# Learned estimates of DFT results

Calculations on Al0.5Ga0.5As0.4375Sb0.5625/Hg0.4375Cd0.4375Mg0.125S0.6875Se0.3125 grown on Al0.5625Ga0.4375Sb(001) with ML-HSE06+SOC (remark: this method failed a lab check) yield a valence band offset (first layer relative to the second layer) of 1.03 eV.